Approximate values from a learned model for possibly hypothetical materials

Ti (0001)/PdSi (011) interface by ML-r2SCAN+rVV10 (remark: this method failed a lab check) => reversible work per unit area to separate the interface into two free surfaces 4.04 J/m²
Na(110) on Sr-ended SrHfO3(101) (orthorhombic perovskite structure) by ML-r2SCAN+rVV10 (remark: this method failed a lab check) => reversible work per unit area to separate the interface into two free surfaces 0.57 J/m²
CuPd(110) on TiSi2(111) (C49 structure) by ML-r2SCAN+rVV10 (remark: this method failed a lab check) => reversible work per unit area to separate the interface into two free surfaces 3.42 J/m²
Cu (001)/C54-type TiSi<sub>2</sub> (010) interface by ML-r2SCAN+rVV10 (remark: this method failed a lab check) => reversible work per unit area to separate the interface into two free surfaces 3.13 J/m²
Sb (0001)/SrF<sub>2</sub> (110) interface by ML-r2SCAN+rVV10 (remark: this method failed a lab check) => reversible work per unit area to separate the interface into two free surfaces 0.23 J/m²
W(110) on B-ended HfB2(0001) (aluminium diboride structure) by ML-r2SCAN+rVV10 (remark: this method failed a lab check) => reversible work per unit area to separate the interface into two free surfaces 6.16 J/m²
Cd(0001) on LiF(001) (rock salt structure) by ML-r2SCAN+rVV10 (remark: this method failed a lab check) => reversible work per unit area to separate the interface into two free surfaces 0.29 J/m²
Cr (110)/corundum-type Ga<sub>2</sub>O<sub>3</sub> (11−20) interface by ML-r2SCAN+rVV10 (remark: this method failed a lab check) => reversible work per unit area to separate the interface into two free surfaces 2.81 J/m²
In (101)/Al-terminated Nb<sub>2</sub>AlC (0001) interface by ML-r2SCAN+rVV10 (remark: this method failed a lab check) => reversible work per unit area to separate the interface into two free surfaces 1.88 J/m²
Cd (0001)/YB<sub>6</sub> (111) interface by ML-r2SCAN+rVV10 (remark: this method failed a lab check) => reversible work per unit area to separate the interface into two free surfaces 0.89 J/m²
Ce (001)/Pt<sub>2</sub>Si (100) interface by ML-r2SCAN+rVV10 (remark: this method failed a lab check) => reversible work per unit area to separate the interface into two free surfaces 3.63 J/m²
Os (0001)/Li<sub>2</sub>SiO<sub>3</sub> (100) interface by ML-r2SCAN+rVV10 (remark: this method failed a lab check) => reversible work per unit area to separate the interface into two free surfaces 0.57 J/m²
Cr (110)/zinc blende-type SiC (110) interface by ML-r2SCAN+rVV10 (remark: this method failed a lab check) => reversible work per unit area to separate the interface into two free surfaces 3.90 J/m²
Rh(111) on ZrO2(001) (tetragonal zirconia structure) by ML-r2SCAN+rVV10 (remark: this method failed a lab check) => reversible work per unit area to separate the interface into two free surfaces 1.47 J/m²
Pt<sub>3</sub>Sn (111)/WC-terminated W<sub>2</sub>C (110) interface by ML-r2SCAN+rVV10 (remark: this method failed a lab check) => reversible work per unit area to separate the interface into two free surfaces 3.76 J/m²
Rh(111) on B-ended VB2(0001) (aluminium diboride structure) by ML-r2SCAN+rVV10 (remark: this method failed a lab check) => reversible work per unit area to separate the interface into two free surfaces 4.71 J/m²
Nb (110)/Si-terminated Mo<sub>5</sub>Si<sub>3</sub> (110) interface by ML-r2SCAN+rVV10 (remark: this method failed a lab check) => reversible work per unit area to separate the interface into two free surfaces 4.18 J/m²
Sn (100)/Ti<sub>2</sub>N (110) interface by ML-r2SCAN+rVV10 (remark: this method failed a lab check) => reversible work per unit area to separate the interface into two free surfaces 2.71 J/m²
K (110)/GaPO<sub>4</sub> (01−12) interface by ML-r2SCAN+rVV10 (remark: this method failed a lab check) => reversible work per unit area to separate the interface into two free surfaces 1.24 J/m²
Tl (0001)/LaAlO<sub>3</sub> (11−20) interface by ML-r2SCAN+rVV10 (remark: this method failed a lab check) => reversible work per unit area to separate the interface into two free surfaces 0.54 J/m²
Nb (110)/β-gallia-type Ga<sub>2</sub>O<sub>3</sub> (010) interface by ML-r2SCAN+rVV10 (remark: this method failed a lab check) => reversible work per unit area to separate the interface into two free surfaces 3.28 J/m²
CuZn(110) on B-ended Mo2B(001) (CuAl2 structure) by ML-r2SCAN+rVV10 (remark: this method failed a lab check) => reversible work per unit area to separate the interface into two free surfaces 3.23 J/m²
Ni (111)/B-terminated VB<sub>2</sub> (0001) interface by ML-r2SCAN+rVV10 (remark: this method failed a lab check) => reversible work per unit area to separate the interface into two free surfaces 4.63 J/m²
CoAl(110) on Pb-ended PbTiO3(100) (tetragonal perovskite structure) by ML-r2SCAN+rVV10 (remark: this method failed a lab check) => reversible work per unit area to separate the interface into two free surfaces 0.88 J/m²